Estimates, from a fitted model

# ML-estimated average atomic volume [Å^3]; ML-estimated Young's modulus [gigapascals]; ML-estimated hardness [GPa]
SrCr₂P₂S₉: 22, 47, 2.7
Na₂CdH₄Te₂O₁₀: 10.9, 76, 2.6
KCuC₃S₃N₃: 19.5, 20, 1.9
RuSiHf₀.₉₅Sc₀.₀₅: 15.6, 280, 11
NaBa₂CrF₈: 15.0, 64, 2.8
BaZr₀.₅₉In₀.₄₁O₂.₉: 14.8, 220, 9
Sm₈Sn₃Te₆S₁₂: 25, 67, 2.5
K₃Nd₀.₁Eu₀.₉C₆O₁₅: 13.9, 40, 3.2